Approximate values from a learned model for real and hypothetical materials (not calculations):

ML-r2SCAN+rVV10 run on amorphous Ti20Te10Se70 (remark: a learned potential made the glass) finished: formation energy per atom = -0.6 eV per atom
ML-r2SCAN+rVV10 run on glassy Sn–Zn–Si–O (23.8 at.% Sn, 6.4 at.% Zn, 5.3 at.% Si and 64.5 at.% O) (remark: a learned potential made the glass) finished: formation energy per atom = -1.9 eV per atom
ML-r2SCAN+rVV10 run on glassy Al–Sc–Hf–O (24 at.% Al, 12.2 at.% Sc, 3.1 at.% Hf and 60.6 at.% O) (remark: a learned potential made the glass) finished: formation energy per atom = -3.5 eV per atom
ML-r2SCAN+rVV10 run on glassy AlCoN (atomic ratio Al:Co:N = 37:36:27, 2.530 g/cc) (remark: a learned potential made the glass) finished: formation energy per atom = -0.4 eV per atom
ML-r2SCAN+rVV10 run on glassy In–W–O (25.6 at.% In, 9 at.% W and 65.4 at.% O) (remark: a learned potential made the glass) finished: formation energy per atom = -2.0 eV per atom
ML-r2SCAN+rVV10 run on amorphous Mg43Si42Sb15 oxide (remark: a learned potential made the glass) finished: formation energy per atom = -2.7 eV per atom
ML-r2SCAN+rVV10 run on amorphous Si95Co5 oxynitride with 56% N (remark: a learned potential made the glass) finished: formation energy per atom = -1.8 eV per atom
ML-r2SCAN+rVV10 run on amorphous As51Ba49 oxide (remark: a learned potential made the glass) finished: formation energy per atom = -2.4 eV per atom
ML-DFT (r2SCAN) run on melt-quenched amorphous CoWB (atomic ratio Co:W:B = 67:15:18) (remark: a learned potential made the glass) finished: formation energy per atom = 0.1 eV per atom
ML-r2SCAN+rVV10 run on glassy InTaSbSe (atomic ratio In:Ta:Sb:Se = 31:5:7:57) (remark: a learned potential made the glass) finished: formation energy per atom = -0.5 eV per atom
ML-r2SCAN+rVV10 run on glassy Ti–La–O–N (34.2 at.% Ti, 3.8 at.% La, 37.8 at.% O and 24.2 at.% N) (remark: a learned potential made the glass) finished: formation energy per atom = -2.6 eV per atom
ML-r2SCAN+rVV10 run on glassy Hf–Si–O–N (23.5 at.% Hf, 11.1 at.% Si, 58.3 at.% O and 7.2 at.% N) (remark: a learned potential made the glass) finished: formation energy per atom = -3.2 eV per atom
ML-r2SCAN+rVV10 run on amorphous Al59Si24Zr17 oxide (remark: a learned potential made the glass) finished: formation energy per atom = -3.2 eV per atom
ML-DFT (r2SCAN) run on melt-quenched amorphous ZrTiB (atomic ratio Zr:Ti:B = 70:13:17) (remark: a learned potential made the glass) finished: formation energy per atom = 0.0 eV per atom
ML-r2SCAN+rVV10 run on amorphous Al78P22 oxide (remark: a learned potential made the glass) finished: formation energy per atom = -3.0 eV per atom
ML-DFT (r2SCAN) run on amorphous Fe58Zr15Cr27 (remark: a learned potential made the glass) finished: formation energy per atom = 0.2 eV per atom
ML-r2SCAN+rVV10 run on amorphous As33Ge26Se41 (remark: a learned potential made the glass) finished: formation energy per atom = -0.1 eV per atom
ML-r2SCAN+rVV10 run on glassy Hf–Mg–Si–O–N (24 at.% Hf, 9.3 at.% Mg, 7.3 at.% Si, 34.4 at.% O and 24.9 at.% N) (remark: a learned potential made the glass) finished: formation energy per atom = -2.6 eV per atom
ML-r2SCAN+rVV10 run on amorphous In40Sn16Te44 (remark: a learned potential made the glass) finished: formation energy per atom = -0.2 eV per atom
ML-r2SCAN+rVV10 run on glassy Ta–P–Ga–O–N (13 at.% Ta, 12.3 at.% P, 10.9 at.% Ga, 31.9 at.% O and 31.9 at.% N) (remark: a learned potential made the glass) finished: formation energy per atom = -1.7 eV per atom
ML-r2SCAN+rVV10 run on amorphous Hf50Nb22Ti19Y9 oxide (remark: a learned potential made the glass) finished: formation energy per atom = -3.5 eV per atom
ML-r2SCAN+rVV10 run on amorphous B61Co25Al10Si4 oxide (remark: a learned potential made the glass) finished: formation energy per atom = -2.4 eV per atom
ML-DFT (r2SCAN) run on melt-quenched amorphous FeZrYB (atomic ratio Fe:Zr:Y:B = 63:20:5:12) (remark: a learned potential made the glass) finished: formation energy per atom = 0.0 eV per atom
ML-r2SCAN+rVV10 run on glassy Al–Hf–O–N (36.9 at.% Al, 4.6 at.% Hf, 46.9 at.% O and 11.7 at.% N) (remark: a learned potential made the glass) finished: formation energy per atom = -2.9 eV per atom
ML-r2SCAN+rVV10 run on glassy GeAsTeSe (atomic ratio Ge:As:Te:Se = 21:10:28:41) (remark: a learned potential made the glass) finished: formation energy per atom = -0.1 eV per atom
ML-r2SCAN+rVV10 run on glassy B–Mg–Al–O (16.4 at.% B, 15.5 at.% Mg, 11.2 at.% Al and 56.9 at.% O) (remark: a learned potential made the glass) finished: formation energy per atom = -2.9 eV per atom
ML-r2SCAN+rVV10 run on amorphous Pb54Te25Bi21 oxide (remark: a learned potential made the glass) finished: formation energy per atom = -1.2 eV per atom
ML-r2SCAN+rVV10 run on amorphous Al62Si38 oxynitride with 45% N (remark: a learned potential made the glass) finished: formation energy per atom = -2.2 eV per atom
ML-r2SCAN+rVV10 run on amorphous Ho73Pb27 oxide (remark: a learned potential made the glass) finished: formation energy per atom = -3.1 eV per atom
ML-r2SCAN+rVV10 run on glassy GeAsTe (atomic ratio Ge:As:Te = 18:63:19) (remark: a learned potential made the glass) finished: formation energy per atom = 0.1 eV per atom
ML-DFT (r2SCAN) run on melt-quenched amorphous FeCoSiB (atomic ratio Fe:Co:Si:B = 47:17:9:27) (remark: a learned potential made the glass) finished: formation energy per atom = -0.1 eV per atom
ML-r2SCAN+rVV10 run on amorphous La49Hf45Al6 oxynitride with 64% N (remark: a learned potential made the glass) finished: formation energy per atom = -2.3 eV per atom